Surrogate-model predictions

{"formula": "P4/mmm BaNb7O9(001) on Pm-3m YbIn(100)", "xc": "ML-predicted r²SCAN+rVV10", "work of separation (WoS) [J/m2]": 1.9}
{"formula": "P63/mmc PdTe(10-10)/I4/m Nb5Se4(100)", "xc": "ML-predicted r²SCAN+rVV10", "work of separation (WoS) [J/m2]": 0.5}
{"formula": "TiSi(210)/Cu(001) interface", "xc": "ML-predicted r²SCAN+rVV10", "remark": "this method has passed no lab check, and failed one on pairs that react", "interfacial cleavage energy [J/m2]": 3.2}
{"formula": "P63/mmc Co(10-10)/Cmce Ga(111)", "xc": "ML-predicted r²SCAN+rVV10", "work of separation (WoS) [J/m2]": 3.2}
{"formula": "R-3 MnTiO3(10-14)/Cc Cu2SiS3(010)", "xc": "ML-predicted r²SCAN+rVV10", "work of separation (WoS) [J/m2]": 1.1}
{"formula": "RhSi(110)/Sn(100) interface", "xc": "ML-predicted r²SCAN+rVV10", "remark": "this method has passed no lab check, and failed one on pairs that react", "interfacial cleavage energy [J/m2]": 1.5}
{"formula": "Fm-3m ErAs(100)/R-3m CdCN2(11-20)", "xc": "ML-predicted r²SCAN+rVV10", "remark": "this method failed a lab check: work of separation", "work of separation (WoS) [J/m2]": 0.9}
{"formula": "Pm-3m Ti3InN(100)/I-42m Cu2CdSiTe4(001)", "xc": "ML-predicted r²SCAN+rVV10", "remark": "this method failed a lab check: work of separation", "work of separation (WoS) [J/m2]": 2.2}
{"formula": "Pm-3m VIr3(100)/Pnma PtGe(001)", "xc": "ML-predicted r²SCAN+rVV10", "work of separation (WoS) [J/m2]": 4.1}
{"formula": "Pm-3m LiTl(111) on P63/mmc La(0001)", "xc": "ML-predicted r²SCAN+rVV10", "work of separation (WoS) [J/m2]": 1.7}
{"formula": "Cmcm HfGe2(010)/Pnma GeSe(001)", "xc": "ML-predicted r²SCAN+rVV10", "remark": "this method failed a lab check: work of separation", "work of separation (WoS) [J/m2]": 1.5}
{"formula": "Pm-3n V3Sb(110)/Im-3m W(110)", "xc": "ML-predicted r²SCAN+rVV10", "work of separation (WoS) [J/m2]": 6}
{"formula": "Pa-3 RuSe2(100)/F-43m InP(110)", "xc": "ML-predicted r²SCAN+rVV10", "work of separation (WoS) [J/m2]": 1.1}
{"formula": "Fm-3m Cu(110)/P63/mmc Pt2B(10-10)", "xc": "ML-predicted r²SCAN+rVV10", "work of separation (WoS) [J/m2]": 3.1}
{"formula": "Im-3m Fe(110) on F-43m CdTe(110)", "xc": "ML-predicted r²SCAN+rVV10", "remark": "this method failed a lab check: work of separation", "work of separation (WoS) [J/m2]": 1.5}
{"formula": "Im-3m W(110)/Pm-3m Ni3Si(110)", "xc": "ML-predicted r²SCAN+rVV10", "work of separation (WoS) [J/m2]": 5.1}
{"formula": "R-3m KNdS2(10-14) on I-42m Cu2CdSiTe4(001)", "xc": "ML-predicted r²SCAN+rVV10", "work of separation (WoS) [J/m2]": 0.6}
{"formula": "Hf(0001) on BaO(110) (rock salt structure)", "xc": "ML-predicted r²SCAN+rVV10", "remark": "this method failed a lab check: a work of adhesion's change between two substrates", "interfacial cleavage energy [J/m2]": 2.1}
{"formula": "Fm-3m InTe(111)/Fm-3m Au(110)", "xc": "ML-predicted r²SCAN+rVV10", "work of separation (WoS) [J/m2]": 1.7}
{"formula": "F-43m NiMnSb(100)/I41/amd ZrSiO4(110)", "xc": "ML-predicted r²SCAN+rVV10", "remark": "this method failed a lab check: work of separation", "work of separation (WoS) [J/m2]": 1.1}
{"formula": "Pm-3m NdHg(110)/Cc Cu2GeS3(010)", "xc": "ML-predicted r²SCAN+rVV10", "remark": "this method failed a lab check: work of separation", "work of separation (WoS) [J/m2]": 1.9}
{"formula": "P63/mmc Os(10-10)/P4mm BaTiO3(100)", "xc": "ML-predicted r²SCAN+rVV10", "remark": "this method failed a lab check: work of separation", "work of separation (WoS) [J/m2]": 2.7}
{"formula": "Fm-3m LiCl(100)/Ama2 Sr2SnS4(100)", "xc": "ML-predicted r²SCAN+rVV10", "work of separation (WoS) [J/m2]": 0.3}
{"formula": "Pm-3m Pd3Sn(110) on P213 RhSi(110)", "xc": "ML-predicted r²SCAN+rVV10", "work of separation (WoS) [J/m2]": 3.2}